{"compound": "ZrSc9InAgRh15Au", "space_group": "F-43m", "system": "(110) surface", "method": "ML-r2SCAN", "work function Φ [eV]": 4.15}
{"compound": "Ni(001)/SnO2(101)", "method": "ML-r²SCAN+rVV10 with HSE06 band edges", "n-type SBH [eV]": 0.01}